Machine-learning estimates, not calculations

At the ML-estimated HSE06 level, the first-neighbour pair formed by the Ge monovacancy and a single Br atom replacing Ge in SiGe, ordered as zinc blende (the real alloy is random) shows a stabilization energy of the pair in Br_Ge(+1) + v_Ge(-2) → Br_Ge–v_Ge(-1) of 1.88 eV.